However they are worded, all statements below give machine-learned estimates of the named method's results, not calculations or measurements. Some random noise has been added.

Method: ML-predicted HSE06; property: complex binding energy (sum of the two neutral formation energies minus that of the neutral pair); structure: a single scandium atom replacing W and the nickel adatom side by side in WS$_2$ monolayer; value: 2.3 eV.
The value we adopt for the ML-predicted HSE06 E_b (positive = bound) for neutral defects of Mo substituting for Si next to S substituting for C in 4H-silicon carbide is about 3.06 eV.
In this work, the association energy for neutral pair from neutral constituents (positive if bound) for the $\mathrm{Ni_{In}}$–$\mathrm{Ta_{i}}$ pair in zincblende indium(III) phosphide (F$\bar{4}$3m) at the ML-predicted HSE06 level is 2.1 eV.
[ML-predicted HSE06] The binding energy (neutral defects, positive = bound) for Al on Ga's site next to Si on Ga's site in zinc-blende GaP (F-43m) is about 0.6 eV.
This section concerns a defect pair in MoTe$_2$ monolayer with the platinum adatom next to a single germanium atom replacing Te, whose binding energy (cost of moving the two defects far apart, all species neutral) in ML-predicted HSE06 is 1.53 eV.
Based on ML-predicted HSE06, the binding energy (positive if they attract) (between neutral defects) for the titanium–sodium complex (TiMo–NaMo) in 2H-MoS2 is estimated at about 0.5 eV.
Checked the ML-predicted HSE06 binding energy (positive if they attract) (between neutral defects) for the Sb-vacancy pair (Sb_Ce–V_Ce) in fluorite CeO2 and got about 2.73 eV.
The short answer is that the ML-predicted HSE06 association energy (neutral pair from neutral constituents, energy cost of separating the pair) for Al(i)–Li(i) in rutile (titanium dioxide) is about -0.1 eV.
The ML-predicted HSE06 data give the association energy for neutral defects (> 0 is attractive) for chlorine incorporated on the antimony sublattice neighboring nitrogen in an interstitial position in zincblende gallium antimonide as 1.5 eV.
Checked the ML-predicted HSE06 binding energy (positive if they attract) (between neutral defects) for interstitial Co next to interstitial Fe in β-Ga2O3 (C2/m) and got 0.48 eV.
For the Pd(Sn)–C(O) complex in cassiterite (O₂Sn), the ML-predicted HSE06 complex binding energy (neutral defects, positive means attraction) is 1.4 eV.
ML-predicted HSE06 binding energy (positive if they attract) (between neutral defects) for the vacancy-As pair (V_N–As_N) in c-boron nitride: about 2.1 eV.
We report the ML-predicted HSE06 pair binding energy (energy of the isolated neutral defects minus that of the neutral pair) for an extra carbon atom on the monolayer taken up by a vacancy left by a missing S atom in MoS$_2$ monolayer as 2.5 eV.
[ML-predicted HSE06] The complex binding energy (> 0 is attractive) for neutral pair from neutral constituents for a defect pair of Bi at the N position and O at the N position in 2H-AlN is -0.08 eV.
If you need the binding energy (positive if they attract) (between neutral defects) for the (H_O–As_La) defect complex in rhombohedral lanthanum aluminium oxide, ML-predicted HSE06 gives 3.40 eV.
Note on Br on Te's site next to interstitial B in zinc-blende CdTe (F-43m): binding energy of the complex (neutral pair from neutral constituents, isolated defects minus complex) with ML-predicted HSE06 is 1.1 eV.
At the ML-predicted HSE06 level, the E_b for neutral defects (> 0 is attractive) for the B-Ba pair (B_W–Ba_W) in 2H-tungsten(IV) selenide is 1.30 eV.
Note that the ML-predicted HSE06 association energy (neutral pair from neutral constituents, positive means attraction) for the hydrogen-manganese pair (H_{C}–Mn_{i}) in 4H-SiC (P63mc, no. 186) is 4.88 eV.
